Predictions of a model fitted to DFT for possibly hypothetical materials (not first-principles results)

Zr2Al4C5 (space group R-3m), (0001) surface / ML-RPBE / DFT (RPBE) adsorption energy for C*: 3.76 eV
(110) Rh₂PdSn surface (space group Fm3̄m) / an ML model of the study of adsorption in HSE06+D4 (starting from r²SCAN+rVV10's structures) / H* adsorption energy ΔE_ads (hybrid DFT, HSE06+D4): -0.85 eV
(010) Y₂Pd₄Ga₃ surface (space group Cmce) / an ML model of the study of adsorption in HSE06+D4 (starting from r²SCAN's structures) / HSE06-D4 adsorption energy of OH: -1.78 eV
Rh3BiTe (space group P21/m), (001) surface / ML-RPBE / adsorption energy of OH calculated with the RPBE functional: 0.78 eV